{"compound": "LaYAg2As4", "space_group": "P4mm, No. 99", "method": "ML-DFT-r2SCAN", "ρ(300 K) [μΩ cm]": 22}